Estimates, from a fitted model

# ML-estimated bulk modulus [GPa]; ML-estimated elastic modulus [GPa]; ML-estimated formation enthalpy [eV per atom]; ML-estimated thermal conductivity [W/(cm K)]; ML-estimated volume per atom V₀ [Å³]
SrGe3Ru | 80, 106, -0.48, 0.106, 20
K$_{0.2}$Cs$_{0.8}$Cl | 18, 22.7, -2.29, 0.0069, 36
Al$_{3}$EuIr | 90, 129, -0.74, 0.132, 18.9
RbBr3O8 | 17, 27.7, -0.33, 0.0133, 16.8
F$_{2}$ | 4.0, 8.9, -0.22, 0.0233, 15.2
Cd$_{2}$EuTe$_{3}$ | 34, 41.2, -0.97, 0.0110, 33
BFe$_{4}$Y | 140, 188, -0.22, 0.147, 13.0
Cd$_{6}$Tb | 61, 80, -0.23, 0.327, 22
Ba$_{5}$F$_{13}$Fe$_{5}$P$_{3}$ | 62, 77, -2.84, 0.0200, 16.7
Hf$_{0.9}$Ta$_{0.1}$B [Pnma, orthorhombic] | 210, 391, -0.87, 0.360, 12.7
Zn3W3N | 230, 281, -0.13, 0.084, 13.5
Mn0.25Nb2.75Sn0.9 | 170, 190, -0.20, 0.069, 18.3
Al$_{2}$Ba$_{2}$O$_{13}$Sb$_{2}$V$_{2}$ | 90, 123, -2.68, 0.0200, 13.5
NbSe$_{4}$Tl$_{3}$ | 24, 22.1, -0.58, 0.00347, 30
B$_{2}$Er$_{7}$I$_{12}$N | 27, 33.5, -1.39, 0.0073, 32
GaO$_{3}$Sm | 190, 232, -3.09, 0.061, 11.3
CdEuSi | 50, 81, -0.54, 0.0220, 25
Ca$_{3}$FeO$_{4}$ | 120, 163, -2.83, 0.0498, 13.2
Tb$_{2}$Te$_{3}$ [Ia$\bar{3}$, cubic] | 49, 62, -1.60, 0.0133, 32
BeAl$_{1.8}$Sc$_{0.2}$O$_{4}$ | 220, 341, -3.41, 0.126, 8.6
Ga$_{2}$O$_{9}$Ru$_{4}$ | 220, 188, -1.39, 0.078, 10.5
CsF$_{3}$Zn | 43, 58, -2.86, 0.0201, 17.1
Ge4W | 140, 231, 0.00, 0.120, 16.5
CoH | 200, 250, 0.01, 0.369, 6.5
Ce$_{2}$N$_{3}$ | 140, 167, -1.61, 0.059, 15.3
C$_{2}$GdSi$_{2}$ | 140, 220, -0.48, 0.207, 13.2
Al$_{4}$Cl$_{17}$Cu$_{2}$Rb | 12, 16.0, -1.61, 0.0083, 27
Mn2GaN | 130, 175, -0.42, 0.098, 11.7
InSe$_{8}$V$_{5}$ [F$\bar{4}$3m, cubic] | 78, 89, -0.85, 0.0175, 20
BaCr$_{2}$S$_{4}$ | 67, 86, -1.38, 0.0180, 21
Ag$_{0.8}$Sb$_{0.2}$ | 80, 61, 0.01, 0.336, 18.5
AsSbSe$_{3}$ [R$\bar{3}$, rhombohedral] | 27, 35.7, -0.19, 0.0080, 26